Machine-learning estimates, not calculations

At the ML-estimated HSE06 level, C on Al's site next to Mn on Al's site in wurtzite AlN (P63mc) shows a binding energy (positive if they attract) (C_Al(+1) + Mn_Al(+2) → C_Al–Mn_Al(+3)) of -0.17 eV.
At the ML-predicted HSE06 level, a pair made of Ca replacing Al and Se replacing O (Ca_Al–Se_O) in alpha-alumina shows a binding energy (positive if they attract) (Ca_Al(0) + Se_O(+2) → Ca_Al–Se_O(+2)) of 2.05 eV.
At the ML-estimated HSE06 level, F on O's site next to P on Hf's site in HfSiO4 (I41/amd) shows a binding energy (positive if they attract) (Fermi level at mid-gap) of 0.37 eV.
According to surrogate HSE06, an oxygen–zirconium divacancy (v_O–v_Zr) in monoclinic zirconia has a binding energy (positive if they attract) (between neutral defects) of 5.96 eV.
According to ML-predicted HSE06, Fe migration by the interstitial mechanism in ZrSiO4 (I41/amd) (zircon-type, charge +1) has a migration barrier of 0.44 eV.
At the ML-predicted HSE06 level, a pair made of an O vacancy defect and a Cr interstitial (v_O–Cr_i) in ferroelectric orthorhombic hafnium oxide (remark: shallow levels aren't counted) shows a transition level above valence band (+1/0) of 3.98 eV.
At the surrogate HSE06 level, Cu on Zn's site next to La on Zn's site in ZnTe (F-43m) shows a binding energy (positive if they attract) (Cu_Zn(-1) + La_Zn(+1) → Cu_Zn–La_Zn(0)) of 0.39 eV.
At the estimated HSE06 level, a pair made of an O-on-Ge antisite defect and a Co interstitial (O_Ge–Co_i) in rutile germanium dioxide (remark: shallow levels aren't counted) shows a transition level below conduction band (+3/+2) of 2.99 eV.
According to estimated r²SCAN, Sc interstitial migration in zinc-blende indium phosphide (q = +1) has a migration barrier of 1.1 eV.
At the ML-predicted HSE06 level, a pair made of Ba replacing In and a H interstitial (Ba_In–H_i) in c-indium oxide shows a binding energy (positive if they attract) (Fermi level at mid-gap) of 0.75 eV.
At the ML-HSE06 level, Al on C's site next to interstitial Cu in C (Fd-3m) shows a binding energy (positive if they attract) (Al_C(-1) + Cu_i(-1) → Al_C–Cu_i(-2)) of -0.1 eV.
At the ML-HSE06 level, Ga on Si's site next to interstitial K in 4H-SiC (P63mc) shows a binding energy (positive if they attract) (Ga_Si(-1) + K_i(+1) → Ga_Si–K_i(0)) of 0.68 eV.